All results below come from a machine-learned surrogate that estimates what the named method would give; none is a calculation or measurement. Some random noise has been added.

Within the ML-predicted r²SCAN+rVV10 approximation, the relaxed work of separation for Pb(001) on C40-type TaSi$_{2}$(11$\bar{2}$1) with 1.2e15 atoms/cm² of zirconium where the two meet (remark: this method has passed no lab check, and failed one on pairs that react) takes the value 2.1 J/m^2.
Our ML-predicted r2SCAN estimate of the segregation energy per atom (most stable interface position minus a position inside the semiconductor) for zinc substituting for Si where Ca$_{5}$Ge$_{3}$ (relaxed from COD 1525750) meets Si(001) (remark: an idealized interface) is about -2.3 eV.
Note on Si on Hf's site next to interstitial Ag in HfZrO4 (Pc, an ordered alloy): E_bind (neutral pair from neutral constituents, positive = bound) with ML-predicted HSE06 is 2.2 eV.
As for a nitrogen–manganese defect pair (N_C–Mn_i) in 3C-silicon carbide, the binding energy (positive if they attract) (between neutral defects) with ML-predicted HSE06 comes out at about 1.29 eV.
We consider Fe on Ge's site next to interstitial Fe in rutile GeO2 (P42/mnm), for which the ML-predicted HSE06 binding energy (positive if they attract) (between neutral defects) is 4.18 eV.
ML-predicted HSE06 total neutral-cluster binding energy for the vacancy-centred SB3V cluster in Si: 5.0 eV.
Using ML-predicted HSE06, we find that the binding energy (positive means attraction) for neutral pair from neutral constituents for Au on Ge's site next to Nb on Si's site in zinc-blende SiGe (F-43m, an ordered alloy) is about 1.21 eV.
With ML-predicted HSE06, the incremental binding energy (separate cluster and interstitial minus the combined complex, all neutral) for an extra manganese atom between lattice sites held at a dopant-vacancy complex of composition Si4V in diamond-cubic Ge (Fd-3m) is 4.30 eV.
With ML-predicted HSE06, the interstitial-to-cluster binding energy for diamond cubic Si (Fd-3m) containing an interstitial nitrogen atom attached to a vacancy decorated with one Bi on adjacent substitutional sites (remark: all defects neutral) is about 3.83 eV.
System: interstitial N next to interstitial Pd in 2H-WSe2 (P63/mmc); functional: ML-predicted HSE06; pairing energy (positive means attraction) for neutral pair from neutral constituents: 0.7 eV.
ML-predicted HSE06 | the Pd-Sb pair (Pd_Sc–Sb_Sc) in C-type scandium oxide | binding energy of the complex (neutral defects, positive = bound) | 1.3 eV
